Surrogate-model predictions

baddeleyite-type HfO2, B_Hf-K_i pair by ML-HSE06 => binding energy for B_Hf(0) + K_i(+1) → B_Hf–K_i(+1) 1.22 eV
wurtzite BeO [P63mc], Zr replacing a Be atom beside a Li_Be substitution by estimated HSE06 => binding energy with pair and constituents neutral 6.38 eV
molybdenite (MoS2) [P63/mmc], F_S-In_Mo complex by estimated HSE06 => neutral binding energy 1.76 eV
2H-WS2 [P63/mmc], In at a site normally held by W paired with Y on the W sublattice at nearest-neighbour distance by ML-predicted HSE06 => binding energy (positive if they attract) (Fermi level at the conduction band's bottom) -1.62 eV
bulk hexagonal BN, substitutional P on the B sublattice next to Zr on the B site by surrogate HSE06 => binding energy with pair and constituents neutral 1.3 eV
zinc-blende GaAs [F-43m], As on Ga's site next to Be on Ga's site by ML-predicted HSE06 => binding energy, neutral complex from neutral partners 1.16 eV
Hf0.5Zr0.5O2 in hafnia's polar orthorhombic form, with Hf and Zr in alternate (001) planes, Al_Hf-W_Hf complex by estimated HSE06 => neutral-state association energy 2.77 eV
α-quartz SiO2, S_O substitution beside phosphorus replacing a silicon atom by ML-predicted HSE06 => binding energy (positive if they attract) (P_Si(+1) + S_O(+1) → P_Si–S_O(+2)) -1.28 eV